A fitted model's guesses for real and hypothetical materials (not calculations).

ML-r2SCAN+rVV10 shifted to the HSE06 gap run on SnBaSb2S6 (No. 163) finished: ideal solar cell efficiency for a 0.5 μm thick absorber with direct absorption only = 17.1 %
ML-r2SCAN+rVV10 run on Bi4SrLa5 (No. 87) finished: reflectivity at 650 nm = 36.6 %
ML-r2SCAN+U run on HfVCl6 (R3) finished: energy advantage of parallel spin alignment over the best alternative arrangement = -2 meV per magnetic atom
ML-r2SCAN run on TiNiAlZn (I-4m2) finished: lateral contraction ratio ν = 0.311
ML-r2SCAN+rVV10 run on Tb2MgSe4 (No. 10) finished: K/G = 1.65
ML-r2SCAN+rVV10 run on NaRb(SH)2 (Pm) finished: VB1–VB2 splitting = 0.010 eV
ML-r2SCAN run on Ba5Ge3 (Cmc21), (010) surface finished: average surface stress (fxx + fyy)/2 (positive in tension) = 0.45 N/m
ML-r2SCAN run on RuScSi2 (No. 62) finished: interband imaginary permittivity ε″ at 3 eV = 16.1
ML-r2SCAN run on V2Ga3Sb (P-3m1) finished: Fermi-level DOS including spin-orbit effects = 0.366 per eV per atom
ML-r2SCAN run on InHf3C2 MAX phase finished: product of electrical resistivity ρ and carrier mean free path λ = 22.9 ×10⁻¹⁶ Ω m²
ML-r2SCAN shifted to the HSE06 gap + spin-orbit coupling run on Yb3InO6 (P21/m) finished: threshold energy for direct absorption of 10 per micrometer = 4.31 eV
ML-r2SCAN+rVV10 run on Ga2Cs2H2Se2S3 (No. 2) finished: mean sound velocity vm = 1.60 km s⁻¹
ML-DD-RSH-CAM run on GeS (germanium monosulfide) (No. 11), S vacancy (remark: further charges may be stable) finished: charge-state transition level (0/−) under the CBM = 0.28 eV
ML-r2SCAN run on Sr4Ga2N (I41/amd) finished: C11 = 76 GPa
ML-r2SCAN+rVV10 run on SnGaTe2 (Cm) finished: modulus of elasticity = 34.7 GPa
ML-r2SCAN+rVV10 run on C6H14Bi2I8Ge2O4Se2 (No. 4) finished: estimated minimum direct band gap = 2.31 eV